These calculated values have been blurred a little, so none is exact.

Approximate r2SCAN meta-GGA | Se in place of Ge or Si at the interface of Si0.5Ge0.5 on Si(110) (1.19×10¹⁴ per cm²) (remark: the alloy is an ordered stand-in) | energy on the substitutional site in the fifth atomic layer of Si relative to the main interface site | about 0.06 eV
The value we adopt for the approximate r2SCAN meta-GGA solute energy measured from the principal interface site (substitutional for Ga, third GaAs atomic plane) of substitutional Mg on the Ga or In site at the In0.25Ga0.75As/GaAs(001) heterointerface (1.56×10¹⁴ per cm²) is about 0.23 eV.
Question: For substitutional In on Ge or Si sites at the Si0.75Ge0.25/Si(001) interface (1.69×10¹⁴ per cm²) (remark: the alloy is an ordered stand-in), what is the relative energy E_rel at the silicon site in the 1st atomic plane of Si0.75Ge0.25 (main interface site taken as zero) in approximate r2SCAN meta-GGA? Answer: about 0.05 eV.
In approximate HSE06 hybrid DFT, the interstitial site energy in the bulk-like region of Si, referenced to the main interfacial site associated with the GaP/Si(001) interface containing Li interstitials (1.69×10¹⁴ per cm²) is about 0.01 eV.
Method: approximate r2SCAN meta-GGA; property: energy change on moving the impurity from the main interface site to the Ga site in the bulk of GaN; structure: In in place of Al or Ga at the interface of Al0.25Ga0.75N on GaN(0001) (2.85×10¹⁴ per cm²); value: 0.04 eV.
The energy difference ΔE (substitutional site in the 2nd Si atomic plane minus main interfacial site) that approximate r2SCAN meta-GGA assigns to Tl_Ge or Tl_Si at the Ge/Si(001) interface (1.69×10¹⁴ per cm²) is 0.36 eV.
This section concerns substitutional N on the As or P site at the In0.5Ga0.5As/InP(001) heterointerface (1.43×10¹⁴ per cm²), whose energy change on moving the impurity from the main interface site to the As site in the bulk of In0.5Ga0.5As in approximate r2SCAN meta-GGA is 0.1 eV.
Here the solute energy measured from the principal interface site (substitutional for As, third GaAs atomic plane) for N in place of As at the interface of AlAs on GaAs(001) (1.56×10¹⁴ per cm²) is given by approximate r2SCAN meta-GGA as 1.23 eV.
In this work, the energy change on moving the impurity from the main interface site to the Ga site in the bulk of GaSb for Sc in place of Ga at the interface of InAs on GaSb(001) (1.33×10¹⁴ per cm²) at the approximate r2SCAN meta-GGA level is about 0.06 eV.
For reference, the approximate HSE06 hybrid DFT energy change on moving the impurity from the main interface site to the Si site in the second atomic layer of Si0.75Ge0.25 for Be substituting for Ge or Si at the Si/Si0.75Ge0.25(001) interface (1.66×10¹⁴ per cm²) (remark: the alloy is an ordered stand-in) is 0.03 eV.
Checked the approximate r2SCAN meta-GGA energy change on moving the impurity from the main interface site to the Si site in the bulk of Si0.75Ge0.25 for Bi substituting for Ge or Si at the Si/Si0.75Ge0.25(001) interface (1.66×10¹⁴ per cm²) (remark: the alloy is an ordered stand-in) and got 0.02 eV.
The energy change on moving the impurity from the main interface site to the In site in the bulk of In0.5Al0.5As obtained with approximate r2SCAN meta-GGA for Mg_Al, Mg_Ga or Mg_In at the In0.5Al0.5As/In0.5Ga0.5As(001) interface (1.44×10¹⁴ per cm²) is 0.24 eV.
For substitutional Ga on Ge or Si sites at the Si0.5Ge0.5/Si(110) interface (1.19×10¹⁴ per cm²) (remark: the alloy is an ordered stand-in), the energy change on moving the impurity from the main interface site to the Si site in the second atomic layer of Si0.5Ge0.5 at the approximate HSE06 hybrid DFT level of theory is 0.06 eV.
If approximate r2SCAN meta-GGA is used for Ge_Al, Ge_Ga or Ge_In at the In0.5Al0.5As/In0.5Ga0.5As(001) interface (1.44×10¹⁴ per cm²), the resulting energy change on moving the impurity from the main interface site to the Al site in the bulk of In0.5Al0.5As is 0.2 eV.
Approximate r2SCAN meta-GGA | C_Ge or C_Si at the Ge/Si(001) interface (1.69×10¹⁴ per cm²) | site energy w.r.t. the main interface site (substitutional, 1st Si atomic layer) | 0.3 eV
The table lists the approximate r2SCAN meta-GGA energy change on moving the impurity from the main interface site to the Ge site in the bulk of Si0.75Ge0.25 for C substituting for Ge or Si at the Si/Si0.75Ge0.25(001) interface (1.66×10¹⁴ per cm²) (remark: the alloy is an ordered stand-in) as 0.06 eV.
